Estimated by a model fitted to DFT

NiS(02-21) [R3m]/YPt3(110) [Pm-3m] was studied in surrogate r2SCAN+rVV10, where its work of separation equals 2.6 J/m².
Within surrogate r2SCAN+rVV10, Pm-3m TiTc(100) on I-42m Zr3GeO8(001) (remark: this method failed a lab check: work of separation) is found to have a work of separation of 2.8 J/m².